Machine-learning estimates, not calculations

| formula | functional | remark | W_sep [J m⁻²] |
|---|---|---|---|
| YH2(110) grown on rhombohedral LaAlO3(10-11) | ML-estimated r2SCAN+rVV10 | this method failed a lab check: work of separation | 1.46 |
| Cr3C(010) grown on SnSe(010) [Cmcm] | ML-estimated r2SCAN+rVV10 | this method failed a lab check: work of separation | 2.57 |
| Pbcn Mo2C(101) on P4/mcc TaTe4(110) | ML-estimated r2SCAN+rVV10 | - | 2.1 |
| ZnSe2(110) grown on NaI(110) | ML-estimated r2SCAN+rVV10 | - | 0.58 |
| Zr(0001) grown on Sc2C(01-11) | ML-estimated r2SCAN+rVV10 | - | 2.7 |
| YNi2(100) grown on Ir3Si4(100) | ML-estimated r2SCAN+rVV10 | - | 3.73 |
| CuInS2(110) grown on InS(100) | ML-estimated r2SCAN+rVV10 | - | 0.62 |
| Au(001)/V-ended A15-structured V3Si(111) stack | ML-estimated r2SCAN+rVV10 | this method has passed no lab check, and failed one on pairs that react | 3.59 |
| Pd2Si(11-21) grown on Pd2Ge(11-21) | ML-estimated r2SCAN+rVV10 | - | 3.13 |
| CoB(110) grown on IrGe(101) | ML-estimated r2SCAN+rVV10 | - | 3.6 |
| F-43m AlAs(110) on F-43m BP(110) | ML-estimated r2SCAN+rVV10 | - | 1.45 |
| ThTe(110) grown on SrNb2O6(010) | ML-estimated r2SCAN+rVV10 | this method failed a lab check: work of separation | 1.63 |
| Ge(111) grown on RbSmO2(10-11) | ML-estimated r2SCAN+rVV10 | - | 0.76 |
| Hf2Si(001) grown on Pt(100) | ML-estimated r2SCAN+rVV10 | - | 6.88 |
| Ti3AlN(110) grown on IrAs3(110) | ML-estimated r2SCAN+rVV10 | this method failed a lab check: work of separation | 4.45 |
| MnAl(001) grown on Ti3AlC(111) | ML-estimated r2SCAN+rVV10 | - | 4.1 |
| Nb(110) grown on PrPt2(111) | ML-estimated r2SCAN+rVV10 | - | 3.45 |
| F-43m InP(100) on Pm-3m TlCl(100) | ML-estimated r2SCAN+rVV10 | - | 0.41 |
| P4/mmm MnPd(101) on Pbam Ru5Si3(110) | ML-estimated r2SCAN+rVV10 | - | 4.01 |
| TaN(10-10) [P-6m2] grown on Mo5Si3(110) | ML-estimated r2SCAN+rVV10 | - | 2.57 |
| PtSi(101) grown on Zr5Ge3(10-10) | ML-estimated r2SCAN+rVV10 | - | 3.76 |
| TmMg(100) grown on BaH2(100) | ML-estimated r2SCAN+rVV10 | this method failed a lab check: work of separation | 1.32 |
| TiN(001)/FeB-structured TiSi(110) stack | ML-estimated r2SCAN+rVV10 | this method has passed no lab check, and failed one on pairs that react | 1.78 |
| Fm-3m TbAs(100) on Pm-3m BaZrO3(110) | ML-estimated r2SCAN+rVV10 | this method failed a lab check: work of separation | 0.86 |